Machine-learning estimates for possibly hypothetical materials (not first-principles results):

Ga₈Nb₇O₃₂Ta (010) in Cm (from the bulk band edges) was studied in ML-HSE06 hybrid DFT, where its ionization potential (IP) equals 8.4 eV.
the Zn₀.₁₂₅Cd₀.₄₃₇₅Mg₀.₄₃₇₅S/AlAs₁₋ₓPₓ (x = 0.125) heterojunction grown on GaAs(110) was studied in ML-HSE06 + spin-orbit coupling (remark: this method failed a lab check), where its conduction band discontinuity ΔE_c (positive if higher in AlAs₀.₈₇₅P₀.₁₂₅) equals 0.4 eV.
Pt₃Si₂ in Cmcm was studied in ML-r2SCAN meta-GGA, where its G-modulus equals 63 GPa.
Within ML-r2SCAN+rVV10 with HSE06 band edges, the F-43m aluminum phosphide (110)/I-42d copper indium sulfide (101) heterointerface is found to have a valence band discontinuity ΔE_v (positive if higher in AlP) of -0.5 eV.